ML-r2SCAN+rVV10 predicts that melt-quenched amorphous Sb$_{0.29}$Te$_{0.22}$Se$_{0.09}$S$_{0.4}$ (remark: a learned potential made the glass) has a density of 4.65 g/cm³.
ML-r2SCAN+rVV10 with HSE06 band edges gives substitutional N on the Se site ($\mathrm{N_{Se}}$) in molybdenum(IV) selenide (R3m) (remark: further charges may be stable) a transition level above valence band (0/-1) of 0.19 eV.
ML-HSE06 gives As2 Ge1 Na1 Se9 Tl3 (P1) an estimated band gap of 1.85 eV.
ML-r2SCAN+rVV10 with HSE06 band edges gives a Hf$_2$S (0001) [P6$_3$/mmc] contact to In$_2$O$_3$ (100) [Ia$\bar{3}$], lattice match 2 (remark: this method failed a lab check) an electron barrier of -0.59 eV.
ML-r²SCAN predicts that As2 Cu1 Ga3 Se2 (P$\bar{4}$m2) has an electronic permittivity by r2SCAN of 11.3.
ML-r2SCAN+rVV10 predicts that PbAu7TcSb7F48 (P1) has a bulk modulus of 21.4 GPa.
ML-r2SCANh gives P1 Pt1 Se4 (Imm2) (remark: without LO-TO splitting) a top optical phonon of 446 cm⁻¹.
ML-r²SCAN gives K2 Li4 Mg2 O5 (P4$_2$/mnm) a bulk modulus of 70 GPa.
an ML model of a dielectric-dependent hybrid + spin-orbit coupling gives the KTaO$_3$–Ba$_{0.5}$Sr$_{0.5}$Sn$_{0.75}$Ge$_{0.25}$O$_3$ heterointerface grown on LaAlO$_3$(001) (remark: this method failed a lab check) a hole barrier from the first layer into the second of 0.03 eV.
ML-HSE06 on a learned potential's paths gives Ba vacancy migration in dibarium silicate (Pnma) (ion charge: 2, path: the easiest) a migration barrier of 1.60 eV.
ML-r2SCAN+U gives Cl10 Cs4 Fe2 O5 U2 (Cmm2) (remark: without LO-TO splitting) a top optical phonon of 809 cm⁻¹.
ML-r2SCAN+rVV10 gives In(101) on La-ended La2SiO5(010) (X1 oxyorthosilicate structure) (remark: this method failed a lab check) a work of separation of 0.62 J/m².
ML-r2SCAN+rVV10 predicts that TbHg (111) [Pm$\bar{3}$m] on NbN (100) [Fm$\bar{3}$m] (remark: this method failed a lab check) has a work of separation of 2.07 J/m².
ML-r2SCAN+rVV10 gives amorphous Ge6Te87Se7 (remark: a learned potential made the glass) a formation energy of 0.11 eV/atom.
ML-r2SCAN+U+rVV10 predicts that C$_{10}$H$_{20}$CoO$_{12}$ (Cc) has a mean electron mass of 19.9 electron masses.
ML-r²SCAN gives the amorphous SiO$_2$/HfO$_2$ interface modified by an oxide layer of 50 at.% Sn and 50 at.% Zr on a cation basis (remark: a learned potential made the glass; this method failed a lab check; the HfO2 is largely crystalline) a threshold shift of -0.101 V.
ML-r²SCAN predicts that Sn-doped Al at 500 K has a free energy of segregation to grain boundaries of -0.67 eV.
ML-r²SCAN predicts that the (113) surface of HfTiOs4Al2 (P4/mmm) has a surface energy of 2.97 J/m².
ML-r²SCAN gives Al1 B1 Be1 O4 (I2$_1$2$_1$2$_1$) a mean lattice thermal conductivity with one isotope of each element at 300 K by the Boltzmann equation in r2SCAN of 51 W/(m K).
ML-r2SCAN+U gives the (Ta_Bi + Bi_Ta) defect complex in Bi1 Cr1 O10 Ta3 (P2$_1$) (charge: 0) an energy to exchange two nearby atoms of 2.49 eV.
ML-r²SCAN gives the Al1 Cd2 Cu1 S4 (110) surface (I$\bar{4}$) (from the bulk band edges) an ionization potential of 5.60 eV.
ML-r²SCAN gives the Ge13 Te2 (11$\bar{2}$) surface (C2/m) a surface energy of 0.77 J/m².
ML-r²SCAN gives the Cr3 O12 Tl2 (311) surface (Pbcn) (from the bulk band edges) an ionization potential of 8.48 eV.
ML-r²SCAN predicts that the (010) surface of TiB (Pnma) has a work function of 3.48 eV.
ML-r²SCAN predicts that Ba2Mg2As2O (C2/m) has a bulk modulus of 49.5 GPa.
ML-r2SCAN+rVV10 gives SiO$_2$ (100) [I$\bar{4}$2d] on ZnIn$_2$Te$_4$ (100) [I$\bar{4}$] (remark: this method failed a lab check) a work of separation of 1.27 J/m².
ML-r²SCAN predicts that melt-quenched amorphous Ta$_{0.88}$Y$_{0.12}$O$_{2.38}$ (remark: a learned potential made the glass) has a formation energy of -2.90 eV/atom.
ML-r²SCAN gives the bismuth orthoborate (10$\bar{1}$4) surface (R$\bar{3}$c) an adsorption energy of H by r2SCAN of 0.60 eV.
ML-r2SCAN+rVV10 with HSE06 band edges predicts that KAlF$_4$ (001) [P4/mbm]/WSe$_2$ (0001) [P6$_3$/mmc], lattice match 2 has a valence offset (film less substrate) of -3.12 eV.
ML-r2SCAN+rVV10 predicts that Ag1 Dy1 S1 Te1 (R3m) has a hole mass of 0.48 m_e.
ML-r2SCAN, quasi-harmonic to first order predicts that O6 Rb1 Sr3 Ta1 (R$\bar{3}$c) has a mean linear thermal expansion at 300 K by r2SCAN of 12.9 10⁻⁶/K.
ML-r²SCAN gives the amorphous SiO$_2$/HfO$_2$ interface modified by an oxide layer of 75 at.% Ac and 25 at.% Ag on a cation basis (remark: a learned potential made the glass; this method failed a lab check; the HfO2 is largely crystalline) a threshold shift of -0.802 V.